Estimates from a network trained on simulations for possibly hypothetical materials (not first-principles results).

[ML-r2SCAN+rVV10] film of antifluorite K₂Te(111) on rhombohedral LaAlO₃(0001) (remark: this method failed a lab check): work of separation = 0.5 J/m²
[ML-r2SCAN+rVV10] film of tetragonal NbAs(001) on hexagonal CuI(0001)B, coincidence cell 2 (remark: this method failed a lab check): work of separation = 2.0 J/m²
[ML-r2SCAN+rVV10] film of delafossite PtCoO₂(0001) on half-Heusler HoNiSb(110) (remark: this method failed a lab check): work of separation = 4.7 J/m²
[ML-r2SCAN+rVV10] film of monoclinic Pd₇Se₂(001) on tetragonal SnO₂(100) (remark: this method failed a lab check): work of separation = 1.1 J/m²